Output of a DFT surrogate for possibly hypothetical materials

ML-HSE06, on the structure from r2SCAN predicts that Ti2PdO6 in Pbcn has an electronic permittivity in HSE06 of 7.28.